These calculated values have been blurred a little, so none is exact

{"compound": "wurtzite ZnO", "space_group": "P63mc", "system": "Al on Zn's site next to Cl on O's site", "method": "approximate HSE", "complex binding energy for Al_Zn[+1] + Cl_O[+1] → (Al_Zn–Cl_O)[+2] (positive if bound) [eV]": -0.63}
{"compound": "rhombohedral LaAlO₃", "system": "Ca dopant on a La site neighboring an O vacancy (Ca_La–V_O)", "method": "approximate HSE", "complex binding energy for neutral defects (positive if bound) [eV]": 4}
{"compound": "GaAs", "system": "In dopant on a Ga site neighboring a H interstitial defect (In_Ga–Hᵢ)", "method": "approximate HSE", "complex binding energy for In_Ga[0] + Hᵢ[-1] → (In_Ga–Hᵢ)[-1] (positive if bound) [eV]": -0.39}
{"compound": "2H-WSe₂", "space_group": "P6₃/mmc, hexagonal", "system": "W vacancy neighboring a W vacancy (V_W–V_W)", "method": "approximate HSE", "remark": "the host may rearrange around v_W–v_W(-1)", "complex binding energy for V_W[-1] + V_W[0] → (V_W–V_W)[-1] (positive if bound) [eV]": 2.46}
{"compound": "wurtzite GaN", "space_group": "P63mc", "system": "Cd on Ga's site next to Cd on Ga's site", "method": "approximate HSE", "complex binding energy for Cd_Ga[-1] + Cd_Ga[-1] → (Cd_Ga–Cd_Ga)[-2] (positive if bound) [eV]": -1.07}
{"compound": "4H-SiC", "system": "B dopant on a C site neighboring a S dopant on a C site (B_C–S_C)", "method": "approximate HSE", "complex binding energy for Fermi level at the valence band maximum (positive if bound) [eV]": 0.54}
{"compound": "hexagonal BN", "system": "Be dopant on a B site neighboring a Mg dopant on a B site (Be_B–Mg_B)", "method": "approximate HSE", "remark": "Be_B–Mg_B(0) has rearranged away from the named sites", "complex binding energy for Be_B[-1] + Mg_B[+1] → (Be_B–Mg_B)[0] (positive if bound) [eV]": 1.3}
{"compound": "AlN", "system": "Zr dopant on an Al site neighboring a N vacancy (Zr_Al–V_N)", "method": "approximate HSE", "complex binding energy for neutral defects (positive if bound) [eV]": 1.89}
{"compound": "C", "space_group": "Fd3̄m, cubic", "system": "substitutional B atom neighboring a substitutional Be atom (B_C–Be_C)", "method": "approximate HSE", "complex binding energy for B_C[-1] + Be_C[-1] → (B_C–Be_C)[-2] (positive if bound) [eV]": -0.98}
{"compound": "Si", "system": "substitutional In atom neighboring a native Si interstitial (In_Si–Siᵢ)", "method": "approximate HSE", "complex binding energy for In_Si[-1] + Siᵢ[+1] → (In_Si–Siᵢ)[0] (positive if bound) [eV]": 1.7}
{"compound": "HfZrO4", "space_group": "Pc", "system": "Sr on Hf's site next to a vacancy of O, an ordered alloy", "method": "approximate HSE", "complex binding energy for Sr_Hf[-2] + V_O[-2] → (Sr_Hf–V_O)[-4] (positive if bound) [eV]": -0.08}
{"compound": "monoclinic ZrO2", "space_group": "P21/c", "system": "C on O's site next to Ta on Zr's site", "method": "approximate HSE", "complex binding energy for neutral defects (positive if bound) [eV]": 2.64}
{"compound": "monoclinic Ga₂O₃", "system": "Fe dopant on a Ga site neighboring an In dopant on a Ga site (Fe_Ga–In_Ga)", "method": "approximate HSE", "complex binding energy for Fe_Ga[+1] + In_Ga[0] → (Fe_Ga–In_Ga)[+1] (positive if bound) [eV]": 0.19}
{"compound": "β-Si3N4", "space_group": "P63/m", "system": "Ti on Si's site next to a vacancy of N", "method": "approximate HSE", "complex binding energy for Fermi level in the middle of the gap (positive if bound) [eV]": 2.02}
{"compound": "InGaZnO₄", "space_group": "P2/m, monoclinic", "system": "Zn vacancy neighboring a H interstitial defect (V_Zn–Hᵢ), atomically ordered alloy", "method": "approximate HSE", "remark": "the host may rearrange around v_Zn(0)", "complex binding energy for neutral defects (positive if bound) [eV]": 4.01}
{"compound": "zinc-blende ZnS", "space_group": "F-43m", "system": "interstitial H next to interstitial H", "method": "approximate HSE", "complex binding energy for Fermi level in the middle of the gap (positive if bound) [eV]": 1.26}